Compound, Space group, Case, Method, IP [eV]
SnAl2MgO6, "P1, No. 1", "(111) face, from the bulk band edges", ML-r²SCAN, 7.4
AcBaF5, "Pbcm, No. 57", "(100) face, from the bulk band edges", ML-HSE06, 9.2
ZrCaO4, "Pbcn, No. 60", "(010) face, from the bulk band edges", ML-r²SCAN, 5.7
Al3CuO6, "R3, No. 146", "(02-21) face, from the bulk band edges", ML-r²SCAN, 7.5